# Surrogate-model predictions for real and hypothetical materials (not first-principles results)

[ML-r2SCAN] Gd2K2GeTeO9 (No. 2): bulk elastic modulus = 94 GPa
[ML-r2SCAN] Rh3SrP2 (No. 12): bulk elastic modulus = 151 GPa